# Approximate values from a learned model for materials that may not exist (not first-principles results)

crystal & theory & remark & predicted Tauc optical gap [eV] \\
\hline
a-Se$_{0.48}$In$_{0.4}$S$_{0.12}$ & ML-r2SCAN with HSE06's shift & a learned potential made the glass; this method failed a lab check & 1.31 \\
a-Te$_{0.43}$Ta$_{0.32}$Zr$_{0.25}$O$_{2.16}$ & ML-r2SCAN with HSE06's shift & a learned potential made the glass; this method failed a lab check & 4.02 \\
amorphous hafnium scandium zirconium oxynitride (Sc/(Hf+Sc+Zr) = 0.23, Zr/(Hf+Sc+Zr) = 0.22, N/(N+O) = 0.11) & ML-r2SCAN with HSE06's shift & a learned potential made the glass; this method failed a lab check & 4.12 \\
amorphous Ga15Sb12Te42S31 & ML-r2SCAN with HSE06's shift & a learned potential made the glass; this method failed a lab check & 0.75 \\
amorphous Si49Al38Ti13 oxide & ML-r2SCAN with HSE06's shift & a learned potential made the glass; this method failed a lab check & 4.46 \\
a-Al$_{0.85}$Ba$_{0.15}$O$_{1.43}$ & ML-r2SCAN with HSE06's shift & a learned potential made the glass; this method failed a lab check & 5.63 \\
amorphous silicon yttrium tantalum oxynitride (Y/(Si+Y+Ta) = 0.12, Ta/(Si+Y+Ta) = 0.11, N/(N+O) = 0.35) & ML-r2SCAN with HSE06's shift & a learned potential made the glass; this method failed a lab check & 4.10 \\
a-Al$_{0.83}$Y$_{0.17}$O$_x$ & ML-r2SCAN with HSE06's shift & a learned potential made the glass; this method failed a lab check & 5.81 \\
a-P$_{0.7}$Ba$_{0.3}$O$_{2.05}$ & ML-r2SCAN with HSE06's shift & a learned potential made the glass; this method failed a lab check & 6.94 \\
a-Zr$_{0.55}$Ca$_{0.3}$Al$_{0.15}$O$_{1.63}$ & ML-r2SCAN with HSE06's shift & a learned potential made the glass; this method failed a lab check & 5.33 \\
a-Ta$_{0.51}$Si$_{0.38}$Hf$_{0.11}$O$_{2.25}$ & ML-r2SCAN with HSE06's shift & a learned potential made the glass; this method failed a lab check & 5.01 \\
amorphous Mo56Al31Ba13 oxide & ML-r2SCAN with HSE06's shift & a learned potential made the glass; this method failed a lab check & 4.26 \\
amorphous Si61Sr34Y5 oxide & ML-r2SCAN with HSE06's shift & a learned potential made the glass; this method failed a lab check & 6.26 \\
amorphous hafnium silicon oxynitride (Si/(Hf+Si) = 0.09, N/(N+O) = 0.14) & ML-r2SCAN with HSE06's shift & a learned potential made the glass; this method failed a lab check & 4.29 \\
amorphous silicon magnesium oxynitride (Mg/(Si+Mg) = 0.17, N/(N+O) = 0.62) & ML-r2SCAN with HSE06's shift & a learned potential made the glass; this method failed a lab check & 4.96 \\
a-Sn$_{0.5}$Te$_{0.26}$P$_{0.13}$Ge$_{0.11}$ & ML-r2SCAN with HSE06's shift & a learned potential made the glass; this method failed a lab check & 0.27 \\